Output of a DFT surrogate for real and hypothetical materials.

We ran ML-r2SCAN on a crystalline Hf3Zr gate on amorphous ZrO2 (remark: a learned potential made the glass; this method failed a lab check) and found that its effective workfunction Φ_eff is 3.56 eV.

We ran ML-r2SCAN on the (11-21) surface of TiP2 (P6222) and found that its electron work function is 4.50 eV.

When a Nb2O5 (100)/rhombohedral BaTiO3 (11-20) junction is calculated with ML-r2SCAN+rVV10 with HSE06 band edges, the valence band offset of Nb2O5 with respect to BaTiO3 is -0.04 eV.

When monoclinic Sb3O4F(10-3) (P21/c) is calculated with ML-r2SCAN, the E_vac − E_VBM is 5.91 eV.

We ran ML-r2SCAN+rVV10 on Bi3Se4 (0001) on TeO2 (110) (remark: this method failed a lab check) and found that its ideal work of separation is 0.23 J m⁻².

We ran ML-r2SCAN with HSE06 band edges on TiCu2Al on GaN(10-10) (remark: this method failed a lab check) and found that its Ec − EF at the interface is 0.66 eV.

We ran ML-r2SCAN+rVV10 on Rb8Sr2ThV2Cu2Te13 (P-1) and found that its direction-averaged phonon thermal conductivity of the isotopically pure crystal at 300 K from the Boltzmann transport equation with r2SCAN is 0.44 W/(m K).

When amorphous Cu65Te15Si13Bi7 oxide is calculated with ML-r2SCAN with HSE06's shift (remark: a learned potential made the glass; this method failed a lab check), the predicted optical band gap (Tauc) is 3.57 eV.

We ran an ML model of the study of adsorption in HSE06 (starting from r2SCAN+rVV10's structures) on tetragonal Ba2MgIn2TeSe6(110) (P422) and found that its adsorption energy E_ads of CO calculated with the HSE06 hybrid functional is -0.31 eV.

When AcCu3 (P63/mmc) is calculated with ML-r2SCAN, the enthalpy of formation is -0.09 eV atom⁻¹.

When Pd7Se4 (010) on Pd3P2S8 (0001) is calculated with ML-r2SCAN+rVV10 (remark: this method failed a lab check), the ideal work of separation is 0.60 J m⁻².

We ran ML-r2SCAN on rhombohedral Mn9Cr2SnGe3C (R-3m) and found that its bulk modulus B is 85 GPa.

When tetragonal NbCo3Ga2 (P4/mmm) is calculated with ML-r2SCAN, the enthalpy of formation is -0.19 eV atom⁻¹.

We ran ML-r2SCAN and r2SCAN+rVV10 on orthorhombic ordered SrSe0.2S0.8 (Cmcm) and found that its static εr is 10.2.

We ran ML-r2SCAN+rVV10 on VB2 (10-11) on AlP (110) (remark: this method failed a lab check) and found that its ideal work of separation is 1.49 J m⁻².

We ran ML-r2SCAN+rVV10 on orthorhombic C4H6N2OS (P212121) and found that its enthalpy of formation is -0.20 eV atom⁻¹.